Surrogate-model predictions for possibly hypothetical materials.

| Formula | Space group | Theory | Root mean square (RMS) electron velocity on the Fermi surface [×10⁵ m/s] |
|---|---|---|---|
| InTaNiCa | P4mm | ML-r²SCAN | 4.5 |
| Ni3In2Se2 | R-3m | ML-r²SCAN | 3.6 |
| Mg2Pd4Pt2B | I4/mmm | ML-r²SCAN | 5.4 |
| AuSb2As | Pmm2 | ML-r²SCAN | 11 |
| Ti2Ni3As4 | P-6m2 | ML-r²SCAN+rVV10 | 2.8 |
| LaAg2Zn9 | I41/amd | ML-r²SCAN | 5.3 |
| Sr3Au2Cu | P-3m1 | ML-r²SCAN | 5.9 |
| BaRhAl9 | P63/mmc | ML-r²SCAN | 5.7 |